Surrogate-model predictions

{"formula": "LaZn5(10-10) [P6/mmm]/Mo2B(001) [I4/mcm] junction", "xc": "ML-predicted r2SCAN+rVV10", "work of separation [J/m²]": 3.4}
{"formula": "Mo2N(100) [I4_1/amd]/LaS(100) [Fm-3m] junction", "xc": "ML-predicted r2SCAN+rVV10", "work of separation [J/m²]": 1.7}